Estimates, from a fitted model

# ML-estimated dielectric constant; ML-estimated elastic modulus E [GPa]; ML-estimated compression modulus [gigapascals]; ML-estimated band gap energy [electron-volts]
KRb2S6 | 7.1, 19, 14, 2.44
RbNiPb2I2F5 | 14, 35, 30, 2.85
Ag3LiS2H12O14 | 7.0, 26, 33, 4.40
Na2CO2 | 5.8, 46, 34, 4.62
HfV2H4S9 | 11, 30, 20, 1.37
RbCaCl3 | 7.1, 31, 24, 7.86
CsCeAs4O12 | 8, 72, 51, 3.71
CaTl2Te4 | 25, 27, 25, 0.55
FeBi2S4 | 36, 50, 40, 0.65
AgAl(SO4)2 | 7.5, 90, 58, 5.69
ZnScH28S2ClO22 | 5.7, 28, 24, 6.33
Ba2TaHoO6 | 34, 220, 160, 4.48
Nd0.4La1.6SrMn2O6.03 | 25, 150, 120, 2.73
Ti0.63Zn0.37O [P63mc] | 24, 200, 170, 0.72
Mn2O6S | 9, 80, 67, 2.52
Ho2ZnO4 | 13, 160, 140, 4.62